Estimated by a model fitted to DFT

I4/mmm WSi2(101) on P-1 In4Sn3O12(001) by estimated r2SCAN+rVV10 (remark: this method failed a lab check: work of separation) -> work of separation 2.76 J m-2
Im-3m Nb(100) on 4H SiC(10-10) by estimated r2SCAN+rVV10 (remark: this method failed a lab check: work of separation) -> work of separation 3.64 J m-2
cubic ScPd₃(100)/orthorhombic InGaN₂(100) [wurtzite (11-20)] by estimated r2SCAN+rVV10 (remark: this method failed a lab check: work of separation) -> work of separation 3.58 J m-2
cubic YH₂(111)/orthorhombic ZrSi₂(001) by estimated r2SCAN+rVV10 -> work of separation 1.84 J m-2